Estimates for ideal, clean interfaces

Q: What does ML-estimated r²SCAN+rVV10 give for P21/m TaSe3(10-1) on Fm-3m Co(100)?
A: The ideal work of separation is 1.3 J m⁻².

Task: estimate the ML-estimated r²SCAN+rVV10 result for Pnma CaZrO$_3$(010) with a Fm$\bar{3}$m KBr(100) overlayer.
Answer: ideal work of separation 0.43 J m⁻²